P4/mmm titanium aluminide (101)/P-3m1 lanthanum oxysulfide (0001) interface, fit 2 by ML-r²SCAN+rVV10 (remark: this method failed a lab check) -> work per unit area to separate the interface into two free surfaces 1.5 J m⁻²
Fm-3m CaO(100) on P63/mmc MoTe2(0001) by ML-r²SCAN+rVV10 (remark: this method failed a lab check) -> work per unit area to separate the interface into two free surfaces 0.4 J m⁻²
Fm-3m calcium oxide (100)/C2/m arsenic telluride (001) interface, fit 2 by ML-r²SCAN+rVV10 (remark: this method failed a lab check) -> work per unit area to separate the interface into two free surfaces 0.4 J m⁻²
I4/mmm indium(101)/P4/nmm AgLaOS(102) interface, fit 2 by ML-r²SCAN+rVV10 (remark: this method failed a lab check) -> work per unit area to separate the interface into two free surfaces 0.9 J m⁻²
Pna21 magnesium germanium nitride (010)/Fm-3m titanium carbide (100) interface by ML-r²SCAN+rVV10 (remark: this method failed a lab check) -> work per unit area to separate the interface into two free surfaces 2.0 J m⁻²
P42/nmc HfO2(100) on Cmcm NiB(111) by ML-r²SCAN+rVV10 (remark: this method failed a lab check) -> work per unit area to separate the interface into two free surfaces 1.7 J m⁻²
Cmcm ScGe(010) on C2/m Hf2Te(100) by ML-r²SCAN+rVV10 (remark: this method failed a lab check) -> work per unit area to separate the interface into two free surfaces 1.5 J m⁻²
P3121 beryllium fluoride (10-10)/Cmcm Zr3AlN(010) interface, fit 3 by ML-r²SCAN+rVV10 (remark: this method failed a lab check) -> work per unit area to separate the interface into two free surfaces 2.0 J m⁻²
Fm-3m InTe(100) on Fm-3m ZrB12(100) by ML-r²SCAN+rVV10 (remark: this method failed a lab check) -> work per unit area to separate the interface into two free surfaces 1.4 J m⁻²
Fd-3m HfW2(100)/Pbcn rhodium(III) oxide (100) interface by ML-r²SCAN+rVV10 (remark: this method failed a lab check) -> work per unit area to separate the interface into two free surfaces 5.7 J m⁻²
P-4m2 InGaAs2(100) [zincblende (110)]/P21/c lead sesquioxide (10-1) interface by ML-r²SCAN+rVV10 (remark: this method failed a lab check) -> work per unit area to separate the interface into two free surfaces 1.6 J m⁻²
Pnma LaGaO3(110) on R-3 ZnPdF6(01-12) by ML-r²SCAN+rVV10 (remark: this method failed a lab check) -> work per unit area to separate the interface into two free surfaces 1.2 J m⁻²
Fd-3m Ge(110) on Fd-3m Ge(100) by ML-r²SCAN+rVV10 (remark: this method failed a lab check) -> work per unit area to separate the interface into two free surfaces 2.0 J m⁻²
P63/mmc Zr(10-10) on P4/nmm CuMnAs(100) by ML-r²SCAN+rVV10 (remark: this method failed a lab check) -> work per unit area to separate the interface into two free surfaces 3.4 J m⁻²
Im-3m tungsten(100)/Fm-3m indium monotelluride (100) interface by ML-r²SCAN+rVV10 (remark: this method failed a lab check) -> work per unit area to separate the interface into two free surfaces 2.9 J m⁻²
R-3m Sb2Te2Se(0001)/R-3m strontium nitride iodide (0001) interface, fit 2 by ML-r²SCAN+rVV10 (remark: this method failed a lab check) -> work per unit area to separate the interface into two free surfaces 0.2 J m⁻²